Estimates, from a fitted model

Columns: ML-estimated highest phonon frequency [cm⁻¹]; ML-estimated modulus of compression [gigapascals]
Na2Cd2B12O21 | 1523, 61
Na2CrCuF7 | 630, 54
H2O17P4Zn6 | 2200, 65
Y2SSe2 (space group R-3m, rhombohedral) | 268, 59
LiMg4Al3N6 | 813, 137
P2S (space group C2/m, monoclinic) | 564, 13.3
TmMgSe3 | 261, 55
N3B2 | 1831, 35.1
CoC2 | 1011, 259
PrB1.4675Ni4.4025 | 565, 161
Na3Be3SbP2 | 586, 41.1
Mn3P0.68Si0.32 | 453, 119
Ca3NiHg3CO9 | 1121, 95
Rb2PtCl4 (space group P4/mmm) | 327, 13.4
Rb4ZnAs2 | 299, 15.8
KAuF3 | 514, 36.0
La2MgMoO6 (space group P21/c, monoclinic) | 712, 142
TiFeBi0.97Nd0.03PbO6 | 705, 95
Sr2MnScPO3 | 582, 91
CsCrSi2O6 | 1073, 89
Na2GeSi4O11 | 1166, 83
CsCrSe2 | 258, 43.7
CoO3Zr | 678, 172
K2Ba3Te2F16 | 533, 29.0